Approximate values from a learned model for known or invented materials (not first-principles results):

According to ML-HSE06 + SOC, the Al0.75Ga0.25As0.3125Sb0.6875/InAs0.9375P0.0625 heterojunction (substrate: AlSb(001)) (remark: this method failed a lab check) has an electron barrier from the first layer into the second of -1.2 eV. According to ML-r²SCAN+rVV10, K7O2ICl2 (I4/mmm) has a hole mass of 1.8 m_e. According to ML-r²SCAN+rVV10 with HSE06 band edges, Fd-3m MgAl2O4(110) on Imma Zn2SnO4(010) [spinel (110)] has a valence offset (film less substrate) of -1.0 eV. According to ML-r2SCAN meta-GGA, Nd3WO6(AlO3) (P63) has a bulk modulus of 138 GPa.